A fitted model's guesses:

When amorphous Hf43Zr41Bi16 oxide is calculated with ML-r2SCAN with HSE06's shift (remark: a learned potential made the glass; this method failed a lab check), the estimated Tauc gap is 4.34 eV. We ran ML-r2SCAN with HSE06's shift on Zn0.62Al0.32P0.06O1.25 glass (remark: a learned potential made the glass; this method failed a lab check) and found that its estimated Tauc gap is 3.30 eV. When Ta0.78Ge0.13Nb0.09O2.435 glass is calculated with ML-r2SCAN with HSE06's shift (remark: a learned potential made the glass; this method failed a lab check), the estimated Tauc gap is 4.60 eV. When amorphous Te52Al28La15Ti5 oxide is calculated with ML-r2SCAN with HSE06's shift (remark: a learned potential made the glass; this method failed a lab check), the estimated Tauc gap is 3.86 eV. When Si0.85Zr0.15OxNy glass (N/(N+O) = 0.1) is calculated with ML-r2SCAN with HSE06's shift (remark: a learned potential made the glass; this method failed a lab check), the estimated Tauc gap is 5.12 eV. We ran ML-r2SCAN with HSE06's shift on Ta0.35Sn0.22Ga0.22Bi0.21O1.96 glass (remark: a learned potential made the glass; this method failed a lab check) and found that its estimated Tauc gap is 4.06 eV. When Ba0.75Mg0.15Al0.1O1.05 glass is calculated with ML-r2SCAN with HSE06's shift (remark: a learned potential made the glass; this method failed a lab check), the estimated Tauc gap is 3.85 eV. We ran ML-r2SCAN with HSE06's shift on Si0.61Ca0.39OxNy glass (N/(N+O) = 0.17) (remark: a learned potential made the glass; this method failed a lab check) and found that its estimated Tauc gap is 5.64 eV.